Estimated by a model fitted to DFT

crystal  space group  case  theory  result
monoclinic ZrO2  P21/c  Mn on Zr's site next to S on O's site  ML-estimated HSE06  binding energy of the complex (Fermi energy at mid-gap, energy cost of separating the pair) 0.94 eV
beta-Ga2O3  C2/m  interstitial Ga next to interstitial Ga  ML-predicted HSE06  binding energy of the complex (Fermi energy at the conduction band edge, energy cost of separating the pair) 0.69 eV
monoclinic hafnia  P21/c  iron–carbon defect pair (Fe_i–C_i)  ML-estimated HSE06  binding energy of the complex (neutral pair from neutral constituents, energy cost of separating the pair) 1.52 eV
α-quartz SiO2  P3221  Al on Si's site next to Li on Si's site  ML-HSE06  binding energy of the complex (Al_Si (q = -1) + Li_Si (q = -1) -> (Al_Si–Li_Si) (q = -2), energy cost of separating the pair) 0.04 eV
4H-silicon carbide  -  sodium–germanium defect pair (Na_i–Ge_Si)  surrogate HSE06  binding energy of the complex (neutral pair from neutral constituents, energy cost of separating the pair) 0.09 eV
GaAs (gallium arsenide)  -  selenium–fluorine defect pair (SeAs–FAs)  ML-estimated HSE06  binding energy of the complex (F_As (q = -2) + Se_As (q = +1) -> (F_As–Se_As) (q = -1), energy cost of separating the pair) 1.02 eV
Si (silicon)  -  oxygen–palladium defect pair (O_i–Pd_Si)  estimated HSE06  binding energy of the complex (Pd_Si (q = +1) + O_i (q = 0) -> (Pd_Si–O_i) (q = +1), energy cost of separating the pair) 0.36 eV